Values estimated by a neural network for real and hypothetical materials

When the CuO(SO4)·H2O (101) surface (P212121) (from the bulk band edges) is calculated with ML-hybrid DFT (HSE06), the E_vac − E_VBM is 9.06 eV. When the Sr2Y2O5 (010) surface (Pbam) is calculated with ML-DFT (r2SCAN), the E_vac − E_VBM is 4.23 eV. We ran ML-DFT (r2SCAN) on the Li12MgRh12In4Ge16 (100) surface (I-43m) and found that its surface energy per unit area is 1.07 J m-2. We ran ML-DFT (r2SCAN) on RbAsClF3 (P-1) and found that its hole effective mass is 10.1 mₑ. We ran ML-DFT (r2SCAN) on La3PaO7 (Pnma) and found that its low-frequency dielectric constant is 23.3. We ran ML-r2SCAN+rVV10 on SnOIH (Pnma) and found that its isotope-pure κ_ph at T = 300 K, averaged over directions (BTE, r2SCAN) is 1.19 W/m·K. When the interface between crystalline Nb3TiN4 and a-HfO2, with 4.5 interfacial O atoms per nm² is calculated with ML-DFT (r2SCAN) (remark: a learned potential made the glass; this method failed a lab check), the eWF is 4.93 eV. We ran ML-r2SCAN+rVV10 on BaBiTiO3F3 (Pc) and found that its shear modulus G is 38.2 GPa. When CoAl(110) on Pt2Si(101) (ThH2 structure) is calculated with ML-r2SCAN+rVV10 (remark: this method failed a lab check), the ideal work of separation (W_sep) is 3.14 J m-2. We ran ML-hybrid DFT (HSE06) on amorphous Si82Ta10Sr8 oxynitride with 14% N (remark: a learned potential made the glass) and found that its predicted E_g (with band tails) is 4.10 eV. When glassy Ge14Se86 (at.%) is calculated with ML-r2SCAN+D3 (remark: a learned potential made the glass), the energy of formation (E_form) is -0.03 eV per atom. When Na2EuTeS (P-3m1) is calculated with ML-r2SCAN+rVV10, the predicted energy band gap is 0.36 eV.